None of the values below was calculated or measured; each is a machine-learned estimate of what the named method would yield. Some random noise has been added.

The table lists the surrogate hybrid DFT (HSE06) binding energy Eb (isolated defects minus complex) for neutral defects for C on O's site next to P on O's site in MgO (Fm-3m) as 1.4 eV.
The value we adopt for the surrogate hybrid DFT (HSE06) binding energy (drop in energy from two distant neutral defects to one neutral pair) of substitutional Br on the S site directly beside the C adatom in 1L-MoS<sub>2</sub> is 0.1 eV.
In this work, the binding energy Eb for neutral pair from neutral constituents (> 0 is attractive) for the O-Li pair (Oᵢ–Liᵢ) in CdTe at the surrogate hybrid DFT (HSE06) level is about 1.5 eV.
The surrogate hybrid DFT (HSE06) prediction for the neutral-state binding energy of the nearest-neighbour configuration of an added Al atom on top of the layer and the Au adatom in 1L-MoSe<sub>2</sub> is 2.7 eV.
What does surrogate hybrid DFT (HSE06) give for the binding energy (positive if they attract) (between neutral defects) of the Sb_{As}–Ta_{Ga} pair in zinc-blende gallium(III) arsenide (No. 216)? 0.5 eV.
With the surrogate hybrid DFT (HSE06) functional, the pair binding energy (positive means attraction) for neutral defects for the Ru$_{i}$–Pd$_{i}$ pair in hexagonal lanthana (P$\bar{3}$m1) works out to 0.8 eV.
The surrogate hybrid DFT (HSE06) result for the binding energy (positive if they attract) (between neutral defects) of Nb on La's site next to interstitial Pd in rhombohedral LaAlO3 (R-3c) is 2.76 eV.
